Surrogate-model predictions for materials that may not exist

[ML-r2SCAN+rVV10] ZrCaSn (F-43m): estimated bandgap = 0.00 eV
[ML-r²SCAN] BAsO3 (P2_13): G = 6.8 GPa